At the ML-r2SCAN+rVV10 level, cubic BAs(110)/rhombohedral CdCN2(01-12) (remark: this method failed a lab check) shows a work of separation (WoS) of 1.06 J/m^2. At the ML-r2SCAN+rVV10 level, cubic TiN(100)/hexagonal WSe2(0001) (remark: this method failed a lab check) shows a work of separation (WoS) of 0.64 J/m^2.